Machine-learning estimates, not calculations

Q: What does ML-r2SCAN+rVV10 give for a SiO$_{2}$ (101) [I$\bar{4}$2d]/trigonal SrMg$_{2}$Bi$_{2}$ (10$\bar{1}$1) stack?
A: The W$_{sep}$ is 1.7 J m-2.

Q: What does ML-r2SCAN+rVV10 give for La (001) in contact with zabuyelite-structured Li$_{2}$CO$_{3}$ (001) (remark: this method failed a lab check: a work of adhesion's change between two substrates)?
A: The W$_{sep}$ is 0.43 J m-2.

Q: What does ML-r2SCAN+rVV10 give for a monoclinic Hf$_{2}$Te (100)/cubic CdS (110) stack (remark: this method failed a lab check: work of separation)?
A: The W$_{sep}$ is 1.32 J m-2.

Task: estimate the ML-r2SCAN+rVV10 result for a cubic TaC (100)/tetragonal Y$_{2}$BiO$_{2}$ (001) stack.
Answer: W$_{sep}$ 2.05 J m-2

Q: What does ML-r2SCAN+rVV10 give for a tetragonal MnGa (001)/fcc Pt (110) stack?
A: The W$_{sep}$ is 5.17 J m-2.

Q: What does ML-r2SCAN+rVV10 give for a tetragonal CoPt (001)/rhombohedral Ba$_{2}$BiSbO$_{6}$ (01$\bar{1}$2) stack (remark: this method failed a lab check: work of separation)?
A: The W$_{sep}$ is 0.78 J m-2.

Task: estimate the ML-r2SCAN+rVV10 result for Ta (110) in contact with fluorite-structured CoSi$_{2}$ (110) (remark: this method has passed no lab check, and failed one on pairs that react).
Answer: W$_{sep}$ 4.44 J m-2

Task: estimate the ML-r2SCAN+rVV10 result for a hexagonal CaAgP (10$\bar{1}$0)/tetragonal Th$_{2}$N$_{2}$Te (101) stack.
Answer: W$_{sep}$ 1.59 J m-2